* Sc₂CoAgC in P4/mmm, tetragonal: ML-r2SCAN shear modulus 72 GPa
* Fe3Pt2 in P4/m: ML-r2SCAN plasma frequency 5.32 eV
* AgAlSn in F-43m, cubic, point defect Va_Ag⁰, in the silver-rich limit: ML-r2SCAN formation energy 0.30 eV
* NaAgMoO₄ in Fd-3m, cubic: ML-DD-r2SCANH with spin-orbit coupling estimated band gap 5.55 eV
* Ga₂SeS in Pnma, orthorhombic, point defect Ga_Se, under the most favorable growth conditions for the defect: ML-r2SCAN with HSE06 band edges (remark: further charges may be stable) formation energy with Fermi level in mid gap 1.78 eV
* La₂Zn₂Pt₂Au₁₃ in P6/mmm, hexagonal: ML-r2SCAN estimated band gap 0.00 eV
* Gd₂UHfO₈ in R-3m, rhombohedral: ML-r2SCAN (remark: without LO-TO splitting) highest zone-center phonon frequency 709 cm⁻¹
* HfP₂Te₆ in R3, rhombohedral: ML-r2SCAN and r2SCAN+rVV10 static dielectric constant 16.8